Estimates, from a fitted model

Columns: ML-estimated electrical resistivity ρ [μΩ cm]; ML-estimated volume per atom [Å³/atom]; ML-estimated modulus of elasticity [GPa]; ML-estimated Debye temperature θ_D [K]
EuSi4 120 19.61 118 389
CeFeGa3 100 18.02 127 288
Nb3Co0.92Mn0.08S6 290 17.25 140 365
Al9Fe2Ni 100 14.38 183 535
LaNi11.15Si1.85 45 12.40 204 404
AlGe 43 20.3 96 349
Rh0.93Pd0.07 7.5 13.85 337 458
BaFe2As0.91P1.09 180 19.11 124 348
Ir4Pd2O 29 13.71 257 287
Hf2InRu 35 19.07 166 270
LaCu5 25 15.86 85 270
Zr2TeN 57 17.86 170 344
cubic Mo0.77W0.23 (Im-3m) 6.0 15.58 353 428
Cu2ErPb 27 18.51 93 224
Hf2InN 40 16.48 219 338
CrSnAs 190 18.66 104 277